Values estimated by a neural network for real and hypothetical materials (not first-principles results).

WMn2Co4Os (Amm2)
functional: ML-r2SCAN
shear elastic modulus: 106 GPa

Cd2ClFNb2O6 (No. 4)
functional: ML-r2SCAN+rVV10
shear elastic modulus: 36 GPa